Within ML-r2SCAN+rVV10, C8H8ClInN2 [Cmmm, #65] is found to have a second-order elastic constant C11 of 36 GPa. Within ML-r²SCAN, Fe2Sr2Si2N [C2/m, #12] is found to have a second-order elastic constant C11 of 137 GPa. La2Te4AsO [Amm2, #38] was studied in ML-r2SCAN+rVV10, where its second-order elastic constant C11 equals 108 GPa. VZr2Ra3N9 [C2/m, #12] was studied in ML-r2SCAN+U, where its second-order elastic constant C11 equals 193 GPa. RuYSi [Pnma, #62] was studied in ML-r²SCAN, where its second-order elastic constant C11 equals 205 GPa. Pd5Ir9MoCu2Zn3 [P31m, #157] was studied in ML-r²SCAN, where its second-order elastic constant C11 equals 442 GPa. Within ML-r²SCAN, Y3BiS6 [P2_1/m, #11] is found to have a second-order elastic constant C11 of 106 GPa. Within ML-r²SCAN, Pd4Cu5Si [P4/mmm, #123] is found to have a second-order elastic constant C11 of 217 GPa.